# Machine-learning estimates for materials that may not exist (not calculations)

Ba4MnTiO8 (Cmmm), Mn and Ti on each other's sites, charge: 0 / ML-r2SCAN+U / energy to exchange two nearby atoms 0.06 eV